Estimated by a model fitted to DFT

ML-predicted r²SCAN+rVV10 run on orthorhombic Pt2Ge3(100) covered by CsCl-type HoRh(110) finished: work per unit area to separate the interface into two free surfaces = 3.03 J m-2
ML-predicted r²SCAN+rVV10 run on R32 Ni3Se2(10-11) on I41/amd TiO2(112) (remark: this method failed a lab check: work of separation) finished: work per unit area to separate the interface into two free surfaces = 0.4 J m-2
ML-predicted r²SCAN+rVV10 run on cubic SrS(100) covered by bcc Cr(100) (remark: this method failed a lab check: work of separation) finished: work per unit area to separate the interface into two free surfaces = 0.81 J m-2
ML-predicted r²SCAN+rVV10 run on rhombohedral Ba3Nb2O8(01-12) covered by cubic perovskite RbGeI3(110) finished: work per unit area to separate the interface into two free surfaces = 0.55 J m-2
ML-predicted r²SCAN+rVV10 run on cubic SrN2O6(100) covered by tetragonal FePd(001) (remark: this method failed a lab check: work of separation) finished: work per unit area to separate the interface into two free surfaces = 3.82 J m-2
ML-predicted r²SCAN+rVV10 run on monoclinic In2Ge2O7(110) covered by γ-Ni(100) (remark: this method failed a lab check: work of separation) finished: work per unit area to separate the interface into two free surfaces = 1.84 J m-2
ML-predicted r²SCAN+rVV10 run on P63/mmc NiSb(10-11) on Cmcm ScGe2(021) finished: work per unit area to separate the interface into two free surfaces = 2.24 J m-2
ML-predicted r²SCAN+rVV10 run on P-421c Pd4Se(110) on Fd-3m LaPt2(110) finished: work per unit area to separate the interface into two free surfaces = 3.81 J m-2
ML-predicted r²SCAN+rVV10 run on I41/amd Mo2N(001) on Fm-3m ThP(100) finished: work per unit area to separate the interface into two free surfaces = 2.71 J m-2
ML-predicted r²SCAN+rVV10 run on Pt(111) on NaTaO3(010) (orthorhombic perovskite structure) (remark: this method failed a lab check: a work of adhesion's change between two substrates) finished: reversible work per unit area to separate the interface into two free surfaces = 0.87 J m-2
ML-predicted r²SCAN+rVV10 run on P-3m1 Ta2C(10-10) on Pmmn Ag3Sn(100) finished: work per unit area to separate the interface into two free surfaces = 3.41 J m-2
ML-predicted r²SCAN+rVV10 run on I4/mmm Y2BiO2(001) on P-6m2 ZrTe(10-10) finished: work per unit area to separate the interface into two free surfaces = 2.24 J m-2
ML-predicted r²SCAN+rVV10 run on face-centered cubic Al(100) covered by L12 TmIn3(100) finished: work per unit area to separate the interface into two free surfaces = 1.8 J m-2
ML-predicted r²SCAN+rVV10 run on cubic MgAu(100) covered by orthorhombic NiSi(011) finished: work per unit area to separate the interface into two free surfaces = 2.55 J m-2
ML-predicted r²SCAN+rVV10 run on tetragonal LiOH(001) covered by cubic TaN(100) (remark: this method failed a lab check: work of separation) finished: work per unit area to separate the interface into two free surfaces = 0.74 J m-2
ML-predicted r²SCAN+rVV10 run on antifluorite K2S(110) covered by cubic perovskite RbCaF3(100) finished: work per unit area to separate the interface into two free surfaces = 0.58 J m-2
ML-predicted r²SCAN+rVV10 run on I4/mmm SrGa4(103) on Fm-3m Co(111) finished: work per unit area to separate the interface into two free surfaces = 2.72 J m-2
ML-predicted r²SCAN+rVV10 run on Im-3m Fe(111) on P6222 NbGe2(10-10) finished: work per unit area to separate the interface into two free surfaces = 3.83 J m-2
ML-predicted r²SCAN+rVV10 run on trigonal BaZnO2(01-12) covered by bcc Cr(110) (remark: this method failed a lab check: work of separation) finished: work per unit area to separate the interface into two free surfaces = 2.3 J m-2
ML-predicted r²SCAN+rVV10 run on Bi(0001) in contact with wurtzite-structured ZnO(11−20) (remark: this method failed a lab check: a work of adhesion's change between two substrates) finished: reversible work per unit area to separate the interface into two free surfaces = 0.53 J m-2
ML-predicted r²SCAN+rVV10 run on chalcopyrite CuAlTe2(110) covered by cubic Ir3Ge7(110) (remark: this method failed a lab check: work of separation) finished: work per unit area to separate the interface into two free surfaces = 1.54 J m-2
ML-predicted r²SCAN+rVV10 run on trigonal La2O2S(01-11) covered by cubic VFeSb(110) finished: work per unit area to separate the interface into two free surfaces = 1.13 J m-2
ML-predicted r²SCAN+rVV10 run on hexagonal YGa2(0001) covered by orthorhombic ZrGe2(021) finished: work per unit area to separate the interface into two free surfaces = 2.63 J m-2
ML-predicted r²SCAN+rVV10 run on orthorhombic Cu3Sn(100) covered by cubic MgAu(111) finished: work per unit area to separate the interface into two free surfaces = 1.9 J m-2